Estimates, from a fitted model

Columns: ML-estimated fundamental gap [electron volts]; ML-estimated Debye temperature Θ_D [K]
Mg2Si0.64Ge0.36: 0.76, 532
CaTiSO6: 3.51, 494
CsCu2Br2.85Cl0.15: 3.79, 132
As3CdFeK4: 0.75, 197
barium gadolinium aluminum sulfide Ba3GdAlS6 [R-3c]: 3.31, 247
gadolinium yttrium aluminum oxide Gd0.5Y0.5AlO3: 7.06, 630
Bi2Ni2Se2O3: 0.55, 224
BBiSSeO: 1.59, 178
lithium niobium tantalum oxide LiNb2.22Ta0.78O8: 3.80, 455
indium iron gallium selenide InFe0.3Ga0.7Se2: 1.11, 199
PBa2ScO6 [P-1]: 5.24, 503
strontium hafnium titanium oxide SrHf0.27Ti0.73O3: 3.29, 495
VNiO4 [I41/amd]: 1.55, 497
RbAsO3 [P21/c]: 4.91, 246
Si0.53Al0.47: 0.89, 507
CeO2N0.0038F0.0004: 3.28, 455